The F_O defect in layered perovskite Ti2Ca3O7 was studied in ML-r²SCAN with HSE06 band edges (remark: further charges may be stable), where its (+1/0) level relative to the valence band maximum equals 4.01 eV.